Estimates, from a fitted model

# ML-estimated second-order elastic constant C12 [GPa]; ML-estimated Debye temperature Θ_D [kelvin]; ML-estimated Young's modulus [GPa]; ML-estimated enthalpy of formation ΔH_f [eV/at.]
Hg3In2(GeO4)3: 96 310 110 -1.5
Ca2Lu3Te2P3O18: 39.8 380 110 -2.8
VMoSe: 92 310 140 -0.52
C0.64Cu0.36: 26.2 390 100 0.50
SeF6: 3.35 150 11 -1.6
Fe0.28Co0.72: 154 440 200 -0.06
Mo0.7Hf0.3: 158 340 210 -0.08
MnN2: 55 490 140 0.06
Eu2Ge2O7: 74 390 140 -2.7
Ge0.8Sn0.2: 36.2 310 90 0.02
MnGa2: 40.2 380 150 -0.19
Zr0.4Cr2.6: 121 470 210 0.03
Al3.41Pt0.59: 61 410 150 -0.43
Cr3In10Sb13: 40.8 190 62 -0.11
Pt2Mn: 133 300 240 -0.41
Y6TeO12: 113 510 210 -3.5
CaAl3: 29.8 460 90 -0.28
HfAlCu2: 116 310 150 -0.37
DyFeGa5: 45.7 350 140 -0.39
Mo3Sb6.45Te0.55: 74 280 150 -0.12
Rb2SBr6: 11.9 140 20 -1.0
Fe0.69Co0.31: 144 470 210 -0.08
Mg6ZnSe2S5: 45.6 380 80 -1.6
In2GaAsP2: 47.1 310 90 -0.38
SbSe2: 16.4 170 35 -0.21
GeC: 114 740 370 0.12
ZrC0.047N0.893: 109 580 390 -1.9
Y0.08V0.92: 108 350 100 -0.02
NdW: 58 170 79 0.20
LuTi3: 66 310 110 -0.03
MgNb2Zn6B2O15: 95 450 140 -2.4
NaBr0.8N0.2 [Fm-3m]: 14.2 210 28 -1.3